Surrogate-model predictions for known or invented materials (not calculations)

LaRuRhSnAs (P4/nmm) was studied in ML-r²SCAN, where its elastic tensor component C$_{66}$ equals 69.7 GPa.
B3NTe3 (P21/c) was studied in ML-r²SCAN+rVV10, where its elastic tensor component C$_{66}$ equals 27.0 GPa.
CrSn3P2 (Cmmm) was studied in ML-r²SCAN, where its elastic tensor component C$_{66}$ equals 32.6 GPa.
Within ML-r²SCAN, NbAl$_6$Bi$_2$Sb$_3$O$_{22}$ (P2$_1$/c) is found to have an elastic tensor component C$_{66}$ of 120.4 GPa.
BaAu$_2$In$_4$Ge (P4/nmm) was studied in ML-r²SCAN, where its elastic tensor component C$_{66}$ equals 24.6 GPa.
Within ML-r²SCAN, V$_5$Ru$_2$ (C2/m) is found to have an elastic tensor component C$_{66}$ of 95.4 GPa.
ScZn$_9$Ga$_2$Cu$_3$B$_{12}$ (Cmcm) was studied in ML-r²SCAN, where its elastic tensor component C$_{66}$ equals 77.1 GPa.
BaCuPt$_2$Au$_4$ (Amm2) was studied in ML-r²SCAN, where its elastic tensor component C$_{66}$ equals 33.2 GPa.
HgZn$_2$S$_3$ (Cc) was studied in ML-r²SCAN+rVV10 and r²SCAN, where its elastic tensor component C$_{66}$ equals 30.2 GPa.
Zr$_2$RhIr$_3$Sb$_4$ (P$\bar{4}$m2) was studied in ML-r²SCAN, where its elastic tensor component C$_{66}$ equals 58.7 GPa.
Within ML-r²SCAN, MnAu$_6$Al (C2/m) is found to have an elastic tensor component C$_{66}$ of 35.2 GPa.
Within ML-r²SCAN, Zr2Pd9Pb (P4/mmm) is found to have an elastic tensor component C$_{66}$ of 91.5 GPa.
Within ML-r²SCAN, ZnH$_4$V$_2$O$_8$ (P$\bar{1}$) is found to have an elastic tensor component C$_{66}$ of 22.9 GPa.
Within ML-r²SCAN, GaSiPd3Rh2 (Cmmm) is found to have an elastic tensor component C$_{66}$ of 76.7 GPa.
Within ML-r²SCAN, YPd5Sb2 (Immm) is found to have an elastic tensor component C$_{66}$ of 29.3 GPa.
Within ML-r²SCAN+rVV10 and r²SCAN, RbDySiS$_4$ (P2$_1$2$_1$2$_1$) is found to have an elastic tensor component C$_{66}$ of 17.6 GPa.